Neural-network predictions for possibly hypothetical materials.

Calculations on AgPd3O6 [Cmmm] with ML-HSE06 hybrid DFT yield a predicted band gap of 0.00 eV.